formula	functional	remark	n-SBH [eV]
1L-WSSe (S side down)/ruthenium(10-11)	ML-r2SCAN+rVV10 with HSE06 band edges	this method failed a lab check	0.74
1L-h-BN/cadmium(0001)	ML-r2SCAN+rVV10 with HSE06 band edges	this method failed a lab check	2.42
1L-α-In2Se3 (octahedral indium down)/niobium(110)	ML-r2SCAN+rVV10 with HSE06 band edges	this method failed a lab check	0.37
1L-ZrNCl/tantalum diselenide	ML-r2SCAN+rVV10 with HSE06 band edges	this method failed a lab check	0.99